Machine-learning estimates, not calculations

* h-boron nitride, F–W complex (F_i–W_B): ML-estimated HSE complex binding energy for E_F at midgap (positive = bound) 2.34 eV
* wurtzite gallium mononitride, W–Fe complex (W_Ga–Fe_Ga): ML-estimated HSE complex binding energy for Fe_Ga^{0} + W_Ga^{2+} ⇌ (Fe_Ga-W_Ga)^{2+} (positive = bound) 0.32 eV
* baddeleyite-type hafnium(IV) oxide, Na–Al complex (Na_Hf–Al_Hf): surrogate HSE complex binding energy for Fermi level at the host's own trapped hole's level (positive = bound) 0.46 eV
* sapphire (aluminum(III) oxide), Mn–C complex (Mn_Al–C_Al): ML-estimated HSE (remark: shallow levels aren't counted) transition level ε(2−/3−) measured from the VBM 6.12 eV
* β-Ga2O3 in C2/m, N on O's site next to Y on Ga's site: ML-predicted HSE complex binding energy for neutral pair from neutral constituents (positive = bound) -0.44 eV
* zinc-blende SiGe in F-43m, #216, K–Cu complex (K_i–Cu_Ge), ordered alloy phase: ML-predicted HSE complex binding energy for Cu_Ge^{2-} + K_i^{+} ⇌ (Cu_Ge-K_i)^{-} (positive = bound) 1 eV
* orthorhombic disilicon dinitride oxide, vacancy-mediated C diffusion on the N sublattice, doubly negative: ML-estimated r²SCAN migration barrier 4.47 eV
* baddeleyite (zirconium(IV) oxide), N–Be complex (N_O–Be_Zr): estimated HSE complex binding energy for Be_Zr^{2-} + N_O^{2+} ⇌ (Be_Zr-N_O)^{0} (positive = bound) 2.21 eV
* zinc-blende boron monoarsenide, Sb–S complex (Sb_B–S_As): surrogate HSE (remark: shallow levels aren't counted) transition level ε(+/0) measured from the VBM 1.57 eV
* diamond cubic elemental silicon, vanadium at an interstitial site complexed with F at an interstitial site: ML-HSE (remark: shallow levels aren't counted) transition level ε(+/0) measured from the VBM 0.67 eV
* 3C-carborundum, S–In complex (S_C–In_C): ML-predicted HSE complex binding energy for In_C^{-} + S_C^{2+} ⇌ (In_C-S_C)^{+} (positive = bound) 0.75 eV
* α-quartz silicon(IV) oxide, Cu–vacancy complex (Cu_i–V_Si): ML-estimated HSE (remark: shallow levels aren't counted) transition level ε(0/−) measured down from the CBM 4.34 eV
* rock-salt magnesium monoxide, interstitial Co diffusion, triply positive: surrogate r²SCAN migration barrier 0.94 eV
* ZB GaAs, Br on As's site next to O on As's site: ML-estimated HSE complex binding energy for E_F at midgap (positive = bound) 0.59 eV
* wurtzite zinc monoxide in P6_3mc, #186, C–As complex (C_O–As_O): estimated HSE complex binding energy for As_O^{0} + C_O^{0} ⇌ (As_O-C_O)^{0} (positive = bound) 1.4 eV
* 2H-moly disulfide, O–Na complex (O_S–Na_Mo): ML-predicted HSE complex binding energy for Na_Mo^{3-} + O_S^{0} ⇌ (Na_Mo-O_S)^{3-} (positive = bound) 0.76 eV